At the ML-r2SCAN+rVV10 with HSE06 band edges level, NaScO<sub>2</sub> (0001) grown on SnO<sub>2</sub> (100) shows a valence offset (film less substrate) of 2.68 eV.